Estimates, from a fitted model

# ML-estimated polycrystalline bulk modulus [GPa]; ML-estimated energy of formation [eV/at.]; ML-estimated total thermal conductivity [W/(m K)]; ML-estimated Debye temperature [kelvin]; ML-estimated linear coefficient of thermal expansion [10⁻⁶ K⁻¹]
Ce$_{2}$Si$_{3}$Zn$_{6}$ = 85, -0.46, 2.15, 341, 15
Ba$_{3}$La$_{2}$O$_{6}$ = 78, -3.2, 1.21, 285, 12
Sm$_{2}$W = 61, 0.12, 5.6, 173, 10
Sb$_{11}$Zr$_{15}$ = 108, -0.9, 5.4, 282, 11
ZrPIr = 218, -1.3, 7.1, 377, 8
LiSc$_{0.995}$In$_{0.005}$SiO$_{4}$ = 124, -3.3, 4.90, 707, 8
AsO$_{4}$Ti = 78, -2.3, 3.14, 469, 10
P63/mmc HoMoFe = 121, -0.09, 8.0, 264, 9
In2Sn2O7 = 202, -1.9, 4.38, 474, 9
Y$_{0.6}$Sm$_{0.4}$ = 39.6, -0.05, 8.5, 190, 12
Br$_{19}$CoK$_{6}$SeSn$_{3}$ = 14.5, -1.3, 0.466, 138, 34
Fe$_{2}$O$_{8}$Te$_{3}$ = 41.0, -1.3, 1.87, 272, 13
Al$_{2}$Cu$_{3}$O$_{12}$Si$_{3}$ = 165, -2.6, 5.3, 686, 5.7
AgO$_{6}$SbSi$_{2}$ = 57, -2.2, 1.39, 352, 10
Fd-3m BaBi2O4 = 28.0, -1.8, 1.52, 186, 16
CsTaTe2 = 34.5, -0.72, 1.35, 149, 18
ErCu5.13Ga6.87 = 110, -0.28, 30.8, 350, 17
P-1 TaAl3O7 = 196, -3.3, 4.00, 653, 6.7
H$_{3}$Li$_{2}$O$_{3}$Rb = 23.1, -1.6, 1.85, 357, 26
Zn$_{0.74}$Fe$_{0.18}$Mg$_{0.016}$Sr$_{0.064}$Al$_{1.99}$O$_{4}$ = 211, -3.1, 6.5, 746, 6.6
Er$_{3}$P$_{0.59}$S$_{0.41}$ (No. 82) = 67, -1.0, 1.15, 214, 12
BNi$_{2}$O$_{3}$ = 165, -1.7, 9.5, 582, 11
MgPd$_{5}$ = 157, -0.29, 52, 296, 12
Cs$_{3}$S$_{8}$Ta = 17.6, -1.1, 0.73, 151, 33